Estimated by a model fitted to DFT

compound	functional	remark	ideal work of separation [J m-2]
Cu (001) coating on fluorite-structured CoSi₂ (110)	ML-r2SCAN+rVV10	this method has passed no lab check, and failed one on pairs that react	3.26
I4/mmm NbPd3(101) on P63/mmc V2AlC(0001)	ML-r2SCAN+rVV10	-	4.53